Task: estimate the ML-r²SCAN result for Co3CrN3 in Pm-3m, No. 221.
Answer: magnetic moment per atom 0.008 μ_B/atom

Q: What does ML-r²SCAN give for a neutral iron monovacancy in InFe3 in P6_3/mmc, No. 194 (Fe-rich)?
A: The formation energy before geometry optimization is 1.07 eV.

Q: What does ML-r²SCAN give for Ca3ZrIr2O9 in P6_3/mmc, No. 194 (at 300 K)?
A: The ω at 50% κph accumulation is 67.8 cm⁻¹.

Task: estimate the ML-r²SCAN result for SrZrN2 in P21/c.
Answer: stabilisation energy of the hole polaron 131 meV

Q: What does ML-r²SCAN give for Os9PdGe2 in P4/mmm, No. 123?
A: The interband imaginary permittivity ε″ at 3 eV is 22.7.

Q: What does ML-r²SCAN give for SrGaAuZn2 in Imm2?
A: The AU is 1.03.

Task: estimate the ML-r²SCAN result for AlSi5Pd3Pt3 in Pbam, No. 55.
Answer: avg. Im ε_inter for λ from 800 to 2500 nm 25.3

Q: What does ML-r²SCAN give for SrYTaCo3 in Fmmm, No. 69?
A: The density of states at the Fermi level with spin-orbit coupling is 0.456 per eV per atom.